Machine-learning estimates, not calculations

When I-4 Cu2ZnSnS4(100) on I41/a BaWO4(001) is calculated with estimated r²SCAN+rVV10, the work of separation W_sep is 0.43 J m⁻².